Task: estimate the ML-r2SCAN+rVV10 result for MnP2Pd8Ru3Si2 in Pmma, no. 51.
Answer: heat of formation -0.52 eV/atom